To the reader: each result here is what a machine-learned model estimates the named functional would give, not a calculation or measurement. Some random noise has been added.

System: the Nb(110)-on-LiF(110) (rock salt structure) interface carrying F at an areal density of 7.5 nm^-2 (remark: not checked against measurements); functional: surrogate r2SCAN; relaxed work of separation: about 0.6 J/m².
For an interface holding S at a coverage of 0.56 ML between Al(111) and B-ended aluminium diboride-type HfB2(0001) (remark: this method has passed no lab check, and failed one on pairs that react), the relaxed separation work (lower of the values for leaving the impurity on the film or on the substrate) expected from surrogate r2SCAN+rVV10 is 1.59 J/m2.
Evaluating the interfacial dopant segregation energy for Mg substituting for Si in the interfacial region of IrSi/Si(110) (remark: an idealized interface) with surrogate r2SCAN gives -3.74 eV.
According to surrogate r2SCAN, the work of adhesion (energy per area to part the interface into relaxed surfaces, leaving the impurity where the energy is lower) for Ag(111) in contact with TaN-ended ε-Fe2N-type Ta2N(11-21) across an interface containing H at an areal density of 9.8 nm^-2 (remark: not checked against measurements) equals about 1.2 J/m².
